Output of a DFT surrogate for materials that may not exist (not simulated directly):

1. amorphous Nb72B28 oxide: ML-r2SCAN with HSE06's shift (remark: a learned potential made the glass; this method failed a lab check) predicted Tauc bandgap Eg 4.23 eV
2. a-WO3–B2O3 (92.5 mol% WO3, 7.5 mol% B2O3): ML-r2SCAN with HSE06's shift (remark: a learned potential made the glass; this method failed a lab check) predicted Tauc bandgap Eg 3.97 eV
3. a-Al2O3–B2O3–SiO2 (33.6 mol% Al2O3, 26.4 mol% B2O3, 40 mol% SiO2): ML-r2SCAN with HSE06's shift (remark: a learned potential made the glass; this method failed a lab check) predicted Tauc bandgap Eg 6.74 eV
4. a-ZnO–In2O3–WO3–SnO2 (45 mol% ZnO, 18.3 mol% In2O3, 26 mol% WO3, 10.7 mol% SnO2): ML-r2SCAN with HSE06's shift (remark: a learned potential made the glass; this method failed a lab check) predicted Tauc bandgap Eg 3.42 eV
5. a-La9Sb43Se48 (at.%): ML-r2SCAN with HSE06's shift (remark: a learned potential made the glass; this method failed a lab check) predicted Tauc bandgap Eg 1.01 eV
6. amorphous Si64La23Zr13 oxide: ML-r2SCAN with HSE06's shift (remark: a learned potential made the glass; this method failed a lab check) predicted Tauc bandgap Eg 6.04 eV
7. a-Ta2O5–HfO2–TiO2–Y2O3 (21.5 mol% Ta2O5, 34.9 mol% HfO2, 30.9 mol% TiO2, 12.8 mol% Y2O3): ML-r2SCAN with HSE06's shift (remark: a learned potential made the glass; this method failed a lab check) predicted Tauc bandgap Eg 4.44 eV
8. a-Si0.49Ti0.18Al0.17B0.16O1.29N0.36: ML-r2SCAN with HSE06's shift (remark: a learned potential made the glass; this method failed a lab check) predicted Tauc bandgap Eg 3.87 eV
9. amorphous Si66Sr25Y9 oxynitride with 47% N: ML-r2SCAN with HSE06's shift (remark: a learned potential made the glass; this method failed a lab check) predicted Tauc bandgap Eg 4.68 eV
10. a-SiO2–B2O3–Al2O3 (84.4 mol% SiO2, 12.7 mol% B2O3, 2.9 mol% Al2O3): ML-r2SCAN with HSE06's shift (remark: a learned potential made the glass; this method failed a lab check) predicted Tauc bandgap Eg 7.99 eV
11. amorphous Al48Te35Ba17 oxide: ML-r2SCAN with HSE06's shift (remark: a learned potential made the glass; this method failed a lab check) predicted Tauc bandgap Eg 4.05 eV
12. amorphous Te67W33 oxide: ML-r2SCAN with HSE06's shift (remark: a learned potential made the glass; this method failed a lab check) predicted Tauc bandgap Eg 3.55 eV